Approximate values: calculated results with some random noise added.

If you need the segregation energy relative to the bulk for the indium dopant replacing silicon at site 4 of atomic plane 3 (coordinated by 4 Si) at the interface between silicon and amorphous Ti0.33Si0.67, sample 2, approximate r2SCAN (VASP, relaxed, k points: 4, spin orbit: False) gives about -1.00 eV.
With the approximate HSE06 functional, the E_bind for Fermi level in the middle of the gap (positive = bound) for an aluminum vacancy defect paired with an yttrium dopant on an aluminum site in wurtzite AlN (remark: Y_Al–v_Al can rearrange into a lower defect; v_Al can rearrange into a lower defect) works out to about 0.5 eV.
For an indium vacancy defect paired with a tungsten dopant on an indium site in bixbyite In2O3 (Ia-3, no. 206), the E_bind for W_In^3+ + Vac_In^3- -> (W_In–Vac_In)^0 (positive = bound) at the approximate r2SCAN level of theory is 3.72 eV.
The energy for Ga-site substitution in the GaAs interior with respect to the main interfacial site for Ge in place of Al or Ga at the interface of Al0.5Ga0.5As on GaAs(001) (1.56×10¹⁴ per cm²), according to approximate r2SCAN, is about 0.06 eV.
For the strongest segregation energy of the Ti host with Mg solute at T = 900 K, approximate r2SCAN yields about -0.29 eV.
